Within ML-r2SCAN+rVV10, La3SnS2 in C2/c is found to have an estimated band gap of 0.00 eV.
Within ML-r2SCAN+rVV10, non-crystalline niobium-hydrogen (90 at.% Nb and 10 at.% H, 2.423 g/cc) (remark: a learned potential made the glass) is found to have a Young's modulus of 128 GPa.
Within ML-HSE06, a Mg-for-Al substitution (Mg_Al) in half-Heusler AlLiGe (remark: further charges may be stable) is found to have a transition level above valence band (0/-1) of 0.02 eV.
Pd(111) on TaN-ended TaN(10−11) (tungsten carbide structure) was studied in ML-r2SCAN+rVV10 (remark: this method failed a lab check), where its work of separation equals 3.79 J/m².
Within ML-HSE06, SnPbTl2F6 in P1, no. 1 is found to have an estimated band gap of 3.89 eV.
Sn2AsO4Cl in P21, no. 4 was studied in ML-r2SCAN+rVV10, where its estimated band gap equals 3.14 eV.
A neutral F vacancy in CHF2KO4S2 in P21/c (F-rich) was studied in ML-r2SCAN+rVV10, where its defect formation energy equals 3.86 eV.
Within ML-r²SCAN, the neutral Li vacancy (V_Li) in GaLiS2 in P3m1, no. 156 (Li-rich regime) is found to have a defect formation energy of 3.29 eV.
Within ML-r²SCAN, VRh/Ge(110) is found to have an interface energy of 0.19 J/m².
Within ML-HSE06, amorphous Ge13Si4Se64Te19 (remark: a learned potential made the glass) is found to have an estimated gap without tail states of 1.97 eV.
Mn3Sc3Se4S2 in Cmcm, no. 63 was studied in ML-r2SCAN+rVV10, where its energy of formation equals -1.49 eV/atom.
Within ML-r2SCAN+U, NbCoO4 in Pmmn, no. 59 (remark: without LO-TO splitting) is found to have a top optical phonon of 857 cm-1.
P63/mmc Cr2AlC(0001)/P63mc AlN(10-10) was studied in ML-r2SCAN+rVV10 with HSE06 band edges (remark: this method failed a lab check), where its electron barrier equals 2.77 eV.
Fdd2 Ba3P4(010) with an I-42d CuAlTe2(001) overlayer was studied in ML-r2SCAN+rVV10 with HSE06 band edges, where its valence offset (film less substrate) equals -0.37 eV.
the Ga4Al7Ti2Sb(130) surface in Cmcm, no. 63 was studied in ML-r²SCAN, where its work function equals 4.21 eV.
Pm-3m AuZn(100)/P2/c YTaO4(001) was studied in ML-r2SCAN+rVV10 with HSE06 band edges (remark: this method failed a lab check), where its electron barrier equals 0.79 eV.
Within ML-r²SCAN, Na10Li5Sc15Te12Se18 in C2/m (at 300 K) is found to have an isotopically pure lattice thermal conductivity of 1.80 W/(m K).
non-crystalline Ga–Si–Te (10 at.% Ga, 6 at.% Si and 84 at.% Te) was studied in ML-HSE06 (remark: a learned potential made the glass), where its estimated gap without tail states equals 1.26 eV.
ThZrSn2I6Br6 in Pm was studied in ML-G0W0 with spin-orbit coupling, where its estimated band gap equals 3.12 eV.
Within ML-r²SCAN, Zn7IrCa2 in P-4m2, no. 115 is found to have an estimated band gap of 0.00 eV.
Within ML-r2SCAN+rVV10, the Al5Ga4Sb9(332) surface in I-4m2, no. 119 is found to have an ionization energy of 4.93 eV.
Within ML-r2SCAN+rVV10, amorphous Al75Hf16Y9 oxide (remark: a learned potential made the glass) is found to have a density of 4.65 g/cm³.
Within ML-r2SCAN with HSE06 band edges, ScAg on Ge(111) (remark: this method failed a lab check) is found to have an electron barrier of 0.31 eV.
Within ML-r²SCAN, CaGa4Ni3Ge2Mo2 in Pmma, no. 51 is found to have an energy of formation of -0.35 eV/atom.